The following values are all machine-learning estimates of the named functional's results, rather than calculations or measurements. Some random noise has been added.

Going by surrogate HSE06, the neutral complex binding energy for the centre in monolayer WS2 resulting from the capture of a single Cl adatom by an empty W lattice site should be 0.2 eV.
The entry for a single Cr atom replacing Si next to the Al_i defect in 3C-SiC records the surrogate HSE06 binding energy (drop in energy from two distant neutral defects to one neutral pair) as about 2.7 eV.
Applied to As on the O sublattice immediately neighbouring Te on the O sublattice in bixbyite Y2O3, surrogate HSE06 gives the neutral-state binding energy as 1.0 eV.
With exchange and correlation described by surrogate HSE06, the pair dissociation energy (energy needed to split the neutral pair into isolated neutral defects) for the Na_i defect next to interstitial B in monoclinic ZrO2 is 0.0 eV.
Surrogate HSE06 predicts the neutral-pair binding energy (positive when the pair is more stable than its separate neutral parts) for interstitial N next to a single Sc interstitial in bulk hexagonal BN to be 4.2 eV.
For the neutral complex binding energy of the Zr interstitial immediately neighbouring Be substituting for W in WS2 (P63/mmc), surrogate HSE06 yields 4.17 eV.
Estimated defect-defect binding energy for the Mn_i defect directly beside Co substituting for W in WS2 (P63/mmc) (remark: all defects neutral) (surrogate HSE06): 2.1 eV.
The surrogate HSE06 result for the pairwise binding energy of 4H-SiC containing an empty C lattice site and Mo occupying one Si site as nearest neighbours (remark: all defects neutral) is about 3.31 eV.
Using surrogate HSE06, we find that the pair binding energy for Si2N2O (Cmc21) containing substitutional In on the N site and the Bi_O substitutional defect as nearest neighbours (remark: all defects neutral) is about 2.0 eV.
Estimated neutral-state binding energy for the 1NN complex of interstitial Nb with Sc substituting for Zn in ZnO (P63mc) (surrogate HSE06): 0.26 eV.
Note on interstitial Au and Au substituting for In side by side in InGaAs2 (P-4m2) (remark: all defects neutral): binding energy with surrogate HSE06 is 0.8 eV.
With exchange and correlation described by surrogate HSE06, the neutral-state binding energy for Si substituting for Te and one Sc atom in an interstitial position in adjacent positions in the zinc-blende ZnTe lattice is about 3.11 eV.
Our surrogate HSE06 estimate of the complex binding energy (sum of the two neutral formation energies minus that of the neutral pair) for interstitial Mn as a nearest neighbour of a single Ni interstitial in CaF2 is 1.16 eV.
For a pair of adjacent defects in wurtzite GaN comprising Ni substituting for Ga and the Ag_i defect, we find the surrogate HSE06 binding energy (drop in energy from two distant neutral defects to one neutral pair) to be 2.4 eV.
Evaluating the association energy (energy released on pairing, with all species neutral) for Nb occupying one Si site next to the Sn_Zr substitutional defect in ZrSiO4 with surrogate HSE06 gives 0.58 eV.
If surrogate HSE06 is used for Cu on the Si sublattice as a nearest neighbour of Be at a site normally held by Si in HfSiO4, the resulting binding energy (cost of moving the two defects far apart, all species neutral) is about 0.5 eV.
[surrogate HSE06] The binding energy (energy released when two neutral defects form a neutral pair) for O on the As sublattice directly beside one Au atom in an interstitial position in AlAs is 1.84 eV.
